Neural-network predictions for real and hypothetical materials (not simulated directly)

When Ce₂CaK₂S₆ [C2/m] is calculated with ML-r²SCAN with spin–orbit coupling, the spin splitting ΔCB is 0.0 meV.

We ran ML-HSE06 with spin–orbit coupling on In0.1875Ga0.8125N/In0.0625Al0.9375N on ZnO(10−10) and found that its estimated bandgap of In₀.₁₈₇₅Ga₀.₈₁₂₅N is 2.54 eV.

When FeRh₅Y₆ [Immm] is calculated with ML-r2SCAN, the absorptive part of the interband relative permittivity at 0.5 eV is 82.

We ran ML-r2SCAN on La₄Th₃ [R-3] and found that its DOS at the Fermi level (SOC included) is 1.35 per eV per atom.

When SrAs₂O₅ [Cm] is calculated with ML-r²SCAN+U, the largest gap in the vibrational density of states (VDOS) is 82 cm^-1.

When Ga₄BiNi [P2₁/m] is calculated with ML-r2SCAN, the absorptive part of the interband relative permittivity at 2 eV is 29.5.

We ran ML-r2SCAN on MgNiIn4 [P4/mmm] and found that its L* is 87.5.

We ran ML-r2SCAN on Ni₅Co₅Ge₂As₃ [P4/mmm] and found that its longitudinal wave velocity is 5.54 km s⁻¹.

We ran ML-r²SCAN+rVV10 on CoSi(100) (P2₁3)/Cr₅B₃(101) (I4/mcm) and found that its minimum distance across the interface d_min is 1.95 Å.

When La6NiRh2Pd [R3] is calculated with ML-r2SCAN, the density of states at the Fermi energy is 0.76 per eV per atom.

When an oxygen interstitial in SbBiO₃ [P2₁/c] (at the allowed chemical potentials that minimize its formation energy) is calculated with ML-r²SCAN+rVV10 with HSE06 band edges (remark: further charges may be stable), the formation energy E_f of the defect with charge +2 for a Fermi level at the top of the valence band is -0.02 eV.

We ran ML-r2SCAN on W₂IrRh₃O₁₂ [Cmm2] and found that its C33 is 470 GPa.

We ran ML-r²SCAN+rVV10 on Y₄BaO₂N₃ [R-3m] and found that its ρ is 6.07 g/cm³.

We ran ML-r²SCAN shifted to the HSE06 gap on CaSeO₃ [Pnma] and found that its index of refraction at 589 nm is 1.87.

When Ru₅Zr₂ScB₂ [P4/mbm] is calculated with ML-r2SCAN, the unscreened Drude plasma energy is 3.64 eV.

When antiperovskite InNi₃N is calculated with ML-r2SCAN, the optical dielectric constant (real part, 633 nm) is 5.5.

When AlGaN₂(10-10) covered by NiGe is calculated with ML-r²SCAN with HSE06 band edges (remark: this method failed a lab check), the EF − Ev at the interface is 2.33 eV.

We ran ML-r2SCAN on Pb₅Pt₅Sr₂O₂₀ [R3] (at a temperature of 300 K) and found that its median group velocity of heat-carrying phonons is 2.11 km s⁻¹.

When IrMgSr₂O₆ [Fm-3m] is calculated with ML-r2SCAN, the vibrational Helmholtz free energy at 100 K is 58.6 meV/atom.

We ran ML-r2SCAN on Mo₃V₃Sc₅ZrMg₆ [P1] and found that its mean ε2 over 800–2500 nm (interband only, no Drude term) is 47.0.

When a missing selenium atom in Ni₃Cs₂Se₄ [P6₃/mmc] is calculated with ML-r²SCAN+rVV10 with HSE06 band edges (remark: further charges may be stable), the donor ionization energy (+/0) is 1.54 eV.

We ran ML-r2SCAN on YScO₃ [P6₃/mmc] (at a temperature of 300 K) and found that its median group velocity of heat-carrying phonons is 3.87 km s⁻¹.

When TiHfO4 [P42/mnm] is calculated with ML-r2SCAN, the hole-polaron mass m_pol is 3.8 m_e.

When SrCu6O2(SeO3)2I5 [C2/m] is calculated with ML-r²SCAN+rVV10 shifted to the HSE06 gap, the static refractive index n(0) is 2.32.